Learned estimates of DFT results for materials that may not exist.

ML-r²SCAN+rVV10 predicts that the interface between ruthenium (0001) and calcium carbonate (101̄4) (calcite structure) (remark: this method failed a lab check) has a reversible work per unit area to separate the interface into two free surfaces of 0.83 J/m^2.
ML-r²SCAN+rVV10 predicts that the interface between gold (111) and zirconium carbide (110) (rock salt structure) (remark: this method failed a lab check) has a reversible work per unit area to separate the interface into two free surfaces of 3.02 J/m^2.
ML-r²SCAN+rVV10 predicts that the interface between CuPd (110) and niobium carbide (110) (rock salt structure) (remark: this method failed a lab check) has a reversible work per unit area to separate the interface into two free surfaces of 3.75 J/m^2.
ML-r²SCAN+rVV10 predicts that the interface between silver (111) and barium oxide (001) (rock salt structure) (remark: this method failed a lab check) has a reversible work per unit area to separate the interface into two free surfaces of 0.65 J/m^2.
ML-r²SCAN+rVV10 gives the interface between calcium (001) and vanadium monoboride (111) (CrB structure) (remark: this method failed a lab check) a reversible work per unit area to separate the interface into two free surfaces of 2.10 J/m^2.
ML-r²SCAN+rVV10 gives the interface between magnesium (0001) and indium oxide (110) (bixbyite structure) (remark: this method failed a lab check) a reversible work per unit area to separate the interface into two free surfaces of 2.02 J/m^2.
ML-r²SCAN+rVV10 gives the interface between titanium aluminide (101) and Mo-terminated dimolybdenum boride (001) (CuAl2 structure) (remark: this method failed a lab check) a reversible work per unit area to separate the interface into two free surfaces of 4.54 J/m^2.
ML-r²SCAN+rVV10 predicts that Pt(001) on ZrO2-ended BaZrO3(001) (cubic perovskite structure) (remark: this method failed a lab check) has a reversible work per unit area to separate the interface into two free surfaces of 1.61 J/m^2.
ML-r²SCAN+rVV10 predicts that the interface between CuAu (101) and lithium gallate (100) (β-NaFeO2 structure) (remark: this method failed a lab check) has a reversible work per unit area to separate the interface into two free surfaces of 1.48 J/m^2.
ML-r²SCAN+rVV10 predicts that the interface between ruthenium (0001) and tellurium dioxide (101) (paratellurite structure) (remark: this method failed a lab check) has a reversible work per unit area to separate the interface into two free surfaces of 1.49 J/m^2.
ML-r²SCAN+rVV10 predicts that the interface between titanium nitride (001) and B-terminated scandium diboride (112̄1) (aluminium diboride structure) (remark: this method failed a lab check) has a reversible work per unit area to separate the interface into two free surfaces of 2.36 J/m^2.
ML-r²SCAN+rVV10 predicts that the interface between magnesium (0001) and lithium tantalate (101̄0) (lithium niobate structure) (remark: this method failed a lab check) has a reversible work per unit area to separate the interface into two free surfaces of 0.85 J/m^2.
ML-r²SCAN+rVV10 gives the interface between cobalt aluminide (110) and hafnium germanate (112) (scheelite structure) (remark: this method failed a lab check) a reversible work per unit area to separate the interface into two free surfaces of 2.00 J/m^2.
ML-r²SCAN+rVV10 predicts that the interface between cerium (001) and boron nitride (110) (zinc blende structure) (remark: this method failed a lab check) has a reversible work per unit area to separate the interface into two free surfaces of 2.18 J/m^2.
ML-r²SCAN+rVV10 gives the interface between cobalt (0001) and rhodium silicide (001) (FeSi structure) (remark: this method failed a lab check) a reversible work per unit area to separate the interface into two free surfaces of 3.57 J/m^2.
ML-r²SCAN+rVV10 gives the interface between cobalt aluminide (110) and gallium oxide (010) (β-gallia structure) (remark: this method failed a lab check) a reversible work per unit area to separate the interface into two free surfaces of 2.30 J/m^2.
ML-r²SCAN+rVV10 predicts that Ir(111) on MgWO4(010) (wolframite structure) (remark: this method failed a lab check) has a reversible work per unit area to separate the interface into two free surfaces of 0.82 J/m^2.
ML-r²SCAN+rVV10 predicts that the interface between cobalt aluminide (110) and tantalum pentoxide (111) (B-type pentoxide structure) (remark: this method failed a lab check) has a reversible work per unit area to separate the interface into two free surfaces of 1.20 J/m^2.
ML-r²SCAN+rVV10 predicts that the interface between iridium (111) and vanadium nitride (110) (rock salt structure) (remark: this method failed a lab check) has a reversible work per unit area to separate the interface into two free surfaces of 3.96 J/m^2.
ML-r²SCAN+rVV10 predicts that the interface between silver (001) and gallium oxide (100) (β-gallia structure) (remark: this method failed a lab check) has a reversible work per unit area to separate the interface into two free surfaces of 0.70 J/m^2.
ML-r²SCAN+rVV10 predicts that the interface between hafnium (0001) and B-terminated ditantalum boride (001) (CuAl2 structure) (remark: this method failed a lab check) has a reversible work per unit area to separate the interface into two free surfaces of 4.83 J/m^2.
ML-r²SCAN+rVV10 predicts that the interface between gallium (010) and vanadium pentoxide (001) (shcherbinaite structure) (remark: this method failed a lab check) has a reversible work per unit area to separate the interface into two free surfaces of 1.07 J/m^2.
ML-r²SCAN+rVV10 gives the interface between cerium (111) and dimolybdenum nitride (001) (anti-anatase structure) (remark: this method failed a lab check) a reversible work per unit area to separate the interface into two free surfaces of 3.27 J/m^2.
ML-r²SCAN+rVV10 predicts that the interface between iron (110) and TaN-terminated ditantalum nitride (112̄1) (ε-Fe2N structure) (remark: this method failed a lab check) has a reversible work per unit area to separate the interface into two free surfaces of 4.28 J/m^2.
ML-r²SCAN+rVV10 gives the interface between platinum (111) and Ti-terminated titanium diboride (0001) (aluminium diboride structure) (remark: this method failed a lab check) a reversible work per unit area to separate the interface into two free surfaces of 6.21 J/m^2.
ML-r²SCAN+rVV10 gives the interface between nickel (111) and strontium oxide (001) (rock salt structure) (remark: this method failed a lab check) a reversible work per unit area to separate the interface into two free surfaces of 1.04 J/m^2.
ML-r²SCAN+rVV10 predicts that the interface between cobalt (0001) and MoN-terminated molybdenum mononitride (112̄0) (δ-MoN structure) (remark: this method failed a lab check) has a reversible work per unit area to separate the interface into two free surfaces of 3.61 J/m^2.
ML-r²SCAN+rVV10 gives K(110) on V2C(110) (ζ-Fe2N structure) (remark: this method failed a lab check) a reversible work per unit area to separate the interface into two free surfaces of 1.06 J/m^2.
ML-r²SCAN+rVV10 gives the interface between platinum (001) and niobium carbide (110) (rock salt structure) (remark: this method failed a lab check) a reversible work per unit area to separate the interface into two free surfaces of 4.71 J/m^2.
ML-r²SCAN+rVV10 gives the interface between bismuth (0001) and tantalum pentoxide (111) (B-type pentoxide structure) (remark: this method failed a lab check) a reversible work per unit area to separate the interface into two free surfaces of 0.31 J/m^2.
ML-r²SCAN+rVV10 gives the interface between lanthanum (001) and Al-terminated Ti₂AlN (0001) (211 MAX structure) (remark: this method failed a lab check) a reversible work per unit area to separate the interface into two free surfaces of 2.19 J/m^2.
ML-r²SCAN+rVV10 predicts that TiN(001) on ScPO4(100) (zircon structure) (remark: this method failed a lab check) has a reversible work per unit area to separate the interface into two free surfaces of 0.69 J/m^2.